ML estimates for real and hypothetical materials (not simulated directly):

At the ML-r²SCAN+U shifted to the HSE06 gap level, SnAsP3O12 (C2) shows an index of refraction n for 589 nm light of 1.68.
According to an ML model of an independent-particle absorption spectrum (r²SCAN, shifted to HSE06's gap), Pb4B2O7 (P-42m) has an index of refraction n for 589 nm light of 2.19.
At the ML-r²SCAN shifted to the HSE06 gap level, Sn6NbOF15 (Cc) shows an index of refraction n for 589 nm light of 1.85.
According to ML-r²SCAN shifted to the HSE06 gap, NaCa4Sb3O12 (Im-3m) has an index of refraction n for 589 nm light of 1.90.
At the ML-r²SCAN+U shifted to the HSE06 gap level, CoBiO3 (R-3) shows an index of refraction n for 589 nm light of 2.48.
According to ML-r²SCAN+rVV10 shifted to the HSE06 gap, Th2CrIn3CBr9 (P-1) has an index of refraction n for 589 nm light of 2.45.
At the ML-r²SCAN+rVV10 shifted to the HSE06 gap level, Cs2Y2SnBr6 (C2/m) shows an index of refraction n for 589 nm light of 2.17.
At the ML-r²SCAN shifted to the HSE06 gap level, LiBaSb (P-6m2) shows an index of refraction n for 589 nm light of 3.83.
According to ML-r²SCAN shifted to the HSE06 gap, Rb2NaAlF6 (R-3m) has an index of refraction n for 589 nm light of 1.42.
At the ML-r²SCAN+U shifted to the HSE06 gap level, InAs(PO4)2 (C2/m) shows an index of refraction n for 589 nm light of 1.85.
At the ML-r²SCAN+U shifted to the HSE06 gap level, BiGdTeO6 (P-31c) shows an index of refraction n for 589 nm light of 2.17.
At the ML-r²SCAN shifted to the HSE06 gap + spin-orbit coupling level, MnPbCl4 (I41/amd) shows an index of refraction n for 589 nm light of 2.00.
At the ML-r²SCAN shifted to the HSE06 gap level, Cs3Hg2CdF9 (P-3m1) shows an index of refraction n for 589 nm light of 1.66.
At the ML-r²SCAN+U shifted to the HSE06 gap level, V5Cu6Ni3Ge9O32 (C2/m) shows an index of refraction n for 589 nm light of 2.18.
At the ML-r²SCAN shifted to the HSE06 gap level, Hg2UO5 (P21/c) shows an index of refraction n for 589 nm light of 2.22.
According to ML-r²SCAN+U+rVV10 shifted to the HSE06 gap, Sn4H8O8V (P1) has an index of refraction n for 589 nm light of 1.99.
At the ML-r²SCAN+rVV10 shifted to the HSE06 gap level, HfMgHgSe2S2 (Cm) shows an index of refraction n for 589 nm light of 3.09.
According to ML-r²SCAN shifted to the HSE06 gap, Ba2Bi2NiSn3O12 (P-3) has an index of refraction n for 589 nm light of 2.13.
According to ML-r²SCAN+rVV10 shifted to the HSE06 gap, FeC4PH12Cl4 (F-43m) has an index of refraction n for 589 nm light of 1.72.
According to an ML model of an independent-particle absorption spectrum (r²SCAN, shifted to HSE06's gap), Cu4Eu2HI4Br (P3m1) has an index of refraction n for 589 nm light of 2.38.
According to ML-r²SCAN shifted to the HSE06 gap, CdNpO4 (Cmmm) has an index of refraction n for 589 nm light of 2.20.
At the ML-r²SCAN+rVV10 shifted to the HSE06 gap level, CsCeTiS4 (P21/m) shows an index of refraction n for 589 nm light of 2.19.
According to ML-r²SCAN shifted to the HSE06 gap, Ca2LaVN4 (Pmn21) has an index of refraction n for 589 nm light of 2.56.
According to ML-r²SCAN shifted to the HSE06 gap, RbTl2GaCl6 (P-1) has an index of refraction n for 589 nm light of 1.86.
At the ML-r²SCAN shifted to the HSE06 gap level, BaSrGe8O18 (P61) shows an index of refraction n for 589 nm light of 1.78.
At the ML-r²SCAN+rVV10 shifted to the HSE06 gap level, Cs2PuCl6 (Cm) shows an index of refraction n for 589 nm light of 1.78.
According to ML-r²SCAN+U shifted to the HSE06 gap, GdVO3 (Pc) has an index of refraction n for 589 nm light of 2.43.
At the ML-r²SCAN+rVV10 shifted to the HSE06 gap level, Rb2Na2BeP2 (R-3m) shows an index of refraction n for 589 nm light of 2.46.
At the ML-r²SCAN+rVV10 shifted to the HSE06 gap level, C8H8O14P2Ti4 (P21/c) shows an index of refraction n for 589 nm light of 1.96.
According to ML-r²SCAN shifted to the HSE06 gap, Na4Pu3AsS8 (R-3m) has an index of refraction n for 589 nm light of 2.71.
According to ML-r²SCAN+rVV10 shifted to the HSE06 gap, KGeCl3 (Cmcm) has an index of refraction n for 589 nm light of 2.05.
At the ML-r²SCAN shifted to the HSE06 gap level, Np2H4Te (R-3m) shows an index of refraction n for 589 nm light of 3.32.